Ga2HgSe3(001) surface (P1); ML-r²SCAN+rVV10; E_vac − E_VBM 5.7 eV
ZrSnO3 (Amm2), (010) surface; ML-r2SCAN meta-GGA; E_vac − E_VBM 5.4 eV